* Rh4HfO8 (Cm): ML-r2SCAN+U shear elastic modulus 60 GPa